ScIrTe (F-43m), Te and Ir on each other's sites, charge: 0 by ML-r2SCAN => energy to exchange two nearby atoms 4.14 eV
Ba2Ca (I4/mmm), Ba and Ca on each other's sites, charge: 0 by ML-r2SCAN => energy to exchange two nearby atoms 0.04 eV